Properties predicted by machine learning for real and hypothetical materials (not calculations)

K3SrCr2CuSi2O10 (Imm2) by ML-r²SCAN+U and HSE06 => ion-clamped dielectric constant 3.12
InP/ZnTe interface on a (110) InP substrate by ML-HSE06+SOC (remark: this method failed a lab check) => conduction band step from InP to ZnTe 1.07 eV